Machine-learning estimates, not calculations

estimated r2SCAN+rVV10 run on Fe(110) on MgTiO3(10−14) (ilmenite structure) (remark: this method failed a lab check: a work of adhesion's change between two substrates) finished: interfacial work of separation = 1.74 J m-2
estimated r2SCAN+rVV10 run on Al2O3(100) (β-gallia type)/K(110) interface (remark: this method failed a lab check: a work of adhesion's change between two substrates) finished: interfacial work of separation = 0.42 J m-2
estimated r2SCAN+rVV10 run on V3Sn(100) on ScN(100) (remark: this method failed a lab check: work of separation) finished: interfacial work of separation = 2.26 J m-2
estimated r2SCAN+rVV10 run on Pm-3n V3Si(100) on Pmn21 Cu2MgSiSe4(010) (remark: this method failed a lab check: work of separation) finished: interfacial work of separation = 2 J m-2
estimated r2SCAN+rVV10 run on Pt(100) on InSe(0001) [P-6m2] (remark: this method failed a lab check: work of separation) finished: interfacial work of separation = 1.21 J m-2
estimated r2SCAN+rVV10 run on AuZn(111) on Ru7B3(0001) finished: interfacial work of separation = 3.63 J m-2
estimated r2SCAN+rVV10 run on PbTe(100) on InGaO3(10-12) finished: interfacial work of separation = 0.67 J m-2
estimated r2SCAN+rVV10 run on Hf2S(0001) on MnPS3(001) (remark: this method failed a lab check: work of separation) finished: interfacial work of separation = 3.07 J m-2
estimated r2SCAN+rVV10 run on NiSb2(101) on Rh2S3(100) (remark: this method failed a lab check: work of separation) finished: interfacial work of separation = 1.69 J m-2
estimated r2SCAN+rVV10 run on Fm-3m ZrO2(111) on Pnma SrV2O6(100) finished: interfacial work of separation = 0.5 J m-2
estimated r2SCAN+rVV10 run on V(100) on NbRu(101) finished: interfacial work of separation = 4.53 J m-2
estimated r2SCAN+rVV10 run on P42/nmc ZrO2(101) on Pa-3 ZnSe2(110) finished: interfacial work of separation = 0.67 J m-2
estimated r2SCAN+rVV10 run on ruthenium diboride-type RuB2(210)/V(110) interface (remark: this method has passed no lab check, and failed one on pairs that react) finished: interfacial work of separation = 5.3 J m-2
estimated r2SCAN+rVV10 run on lithium niobate-type LiTaO3(11−20)/Rh(001) interface (remark: this method failed a lab check: a work of adhesion's change between two substrates) finished: interfacial work of separation = 1.66 J m-2
estimated r2SCAN+rVV10 run on Cu2CdSiTe4(110) on AlF3(11-20) finished: interfacial work of separation = 0.24 J m-2
estimated r2SCAN+rVV10 run on Pnma PdSi(011) on I222 Ag2BaSnS4(010) (remark: this method failed a lab check: work of separation) finished: interfacial work of separation = 1.04 J m-2
estimated r2SCAN+rVV10 run on P63/mmc Ti(10-10) on P4/nmm BaHI(001) (remark: this method failed a lab check: work of separation) finished: interfacial work of separation = 0.84 J m-2
estimated r2SCAN+rVV10 run on LaH2(111) on Mg2Si(111) (remark: this method failed a lab check: work of separation) finished: interfacial work of separation = 0.96 J m-2
estimated r2SCAN+rVV10 run on La4Ti3O12(01-12) on PbSb2O6(11-20) finished: interfacial work of separation = 1.26 J m-2
estimated r2SCAN+rVV10 run on Cu3VS4(110) on HgF2(111) finished: interfacial work of separation = 0.84 J m-2
estimated r2SCAN+rVV10 run on P6/mmm MgB2(10-11) on P-4m2 Si3Ge(112) [diamond structure (110)] (remark: this method failed a lab check: work of separation) finished: interfacial work of separation = 2.18 J m-2
estimated r2SCAN+rVV10 run on CuSe2(101) on In(101) finished: interfacial work of separation = 0.94 J m-2
estimated r2SCAN+rVV10 run on YAg(110) on Ca2Ta2O7(110) (remark: this method failed a lab check: work of separation) finished: interfacial work of separation = 1.39 J m-2
estimated r2SCAN+rVV10 run on NbSi2(10-10) on Ta2C(0001) finished: interfacial work of separation = 4.39 J m-2